Machine-learning estimates, not calculations

At the ML-r2SCAN+rVV10 level, CoPt (001) [P4/mmm] on a K2PtCl4 (001) [P4/mmm] substrate (remark: this method failed a lab check: work of separation) shows a work of separation of 0.16 J/m^2.
According to ML-r2SCAN+rVV10, CuAl2 (101) [I4/mcm] on an In6S7 (001) [P2_1/m] substrate (remark: this method failed a lab check: work of separation) has a work of separation of 1.13 J/m^2.